ML estimates for real and hypothetical materials

When NbN(100) [Fm-3m] grown on LuNiSb(100) [F-43m] is calculated with ML-r2SCAN+rVV10 (remark: this method failed a lab check), the separation work is 1.95 J m-2.
When YF$_3$(010) [Pnma] grown on LaSF(001) [P4/nmm] is calculated with ML-r2SCAN+rVV10 (remark: this method failed a lab check), the separation work is 0.68 J m-2.
We ran ML-r2SCAN+rVV10 on Bi$_4$Ge$_3$O$_{12}$(100) [I-43d] grown on RbO(011) [Immm] (remark: this method failed a lab check) and found that its separation work is 0.66 J m-2.
When TbAs(100) [Fm-3m] grown on BeO(10-10) [P6$_3$mc] is calculated with ML-r2SCAN+rVV10 (remark: this method failed a lab check), the separation work is 0.68 J m-2.
When ZnTe(111)A [F-43m] grown on Mg$_2$V$_2$O$_7$(001) [P-1] is calculated with ML-r2SCAN+rVV10 (remark: this method failed a lab check), the separation work is 0.43 J m-2.
When P4/mmm NbIr(100) on P63/mmc MoSe2(0001) is calculated with ML-r2SCAN+rVV10 (remark: this method failed a lab check), the separation work is 1.55 J m-2.
When Ar(110) [Fm-3m] grown on AlP(110) [F-43m] is calculated with ML-r2SCAN+rVV10 (remark: this method failed a lab check), the separation work is 0.12 J m-2.
When B$_6$P(01-12) [R-3m] grown on BP(100) [F-43m] is calculated with ML-r2SCAN+rVV10 (remark: this method failed a lab check), the separation work is 4.15 J m-2.
We ran ML-r2SCAN+rVV10 on Ta$_4$N$_5$(001) [I4/m] grown on Co$_2$FeAl(111) [Fm-3m] (remark: this method failed a lab check) and found that its separation work is 3.76 J m-2.
When R-3m YOF(0001) on I41md NbP(001) is calculated with ML-r2SCAN+rVV10 (remark: this method failed a lab check), the separation work is 1.18 J m-2.
When Bi(01-12) [R-3m] grown on SrV$_2$O$_6$(001) [Pnma] is calculated with ML-r2SCAN+rVV10 (remark: this method failed a lab check), the separation work is 0.31 J m-2.
When P4/nmm BaHBr(101) on P42/mnm TiO2(110) is calculated with ML-r2SCAN+rVV10 (remark: this method failed a lab check), the separation work is 0.70 J m-2.
When TaIr$_3$(111) [Pm-3m] grown on VB$_2$(10-12) [P6/mmm], fit 4 is calculated with ML-r2SCAN+rVV10 (remark: this method failed a lab check), the separation work is 4.63 J m-2.
We ran ML-r2SCAN+rVV10 on ScNiSb(100) [F-43m] grown on Al$_2$O$_3$(0001) [R-3c] (remark: this method failed a lab check) and found that its separation work is 1.56 J m-2.
We ran ML-r2SCAN+rVV10 on F-43m TaRuSb(100) on P4/nmm PrOCl(001) (remark: this method failed a lab check) and found that its separation work is 0.74 J m-2.
We ran ML-r2SCAN+rVV10 on SrPd$_2$(110) [Fd-3m] grown on CdSe(11-20) [P6$_3$mc] (remark: this method failed a lab check) and found that its separation work is 1.47 J m-2.
When Imm2 Cu2GeTe3(121) on P2/c HoNbO4(010) is calculated with ML-r2SCAN+rVV10 (remark: this method failed a lab check), the separation work is 0.37 J m-2.
When Ir(111) [Fm-3m] grown on Pd$_4$S(001) [P-42$_1$c] is calculated with ML-r2SCAN+rVV10 (remark: this method failed a lab check), the separation work is 4.03 J m-2.
When Al(110) [Fm-3m] grown on MoTe$_2$(001) [P2$_1$/m], fit 2 is calculated with ML-r2SCAN+rVV10 (remark: this method failed a lab check), the separation work is 0.58 J m-2.
When K$_2$Te(111) [Fm-3m] grown on ZrSe$_3$(001) [P2$_1$/m] is calculated with ML-r2SCAN+rVV10 (remark: this method failed a lab check), the separation work is 0.30 J m-2.
We ran ML-r2SCAN+rVV10 on Nb(110) [Im-3m] grown on TiC(100) [Fm-3m] (remark: this method failed a lab check) and found that its separation work is 3.92 J m-2.
We ran ML-r2SCAN+rVV10 on ZrC(100) [Fm-3m] grown on GaPO$_4$(10-12) [P3$_1$21] (remark: this method failed a lab check) and found that its separation work is 1.61 J m-2.
When NiSi$_2$(111) [Fm-3m] grown on SrTiO$_3$(110) [Pm-3m] is calculated with ML-r2SCAN+rVV10 (remark: this method failed a lab check), the separation work is 1.30 J m-2.
We ran ML-r2SCAN+rVV10 on C2/m Al2O3(100) on I4/mmm Sr2ZnN2(001) (remark: this method failed a lab check) and found that its separation work is 1.01 J m-2.